formula & symmetry & method & reflectance (450 nm) [%] \\
\hline
Pt2 Sm1 Zn3 & P6/mmm & ML-DFT-r2SCAN & 39 \\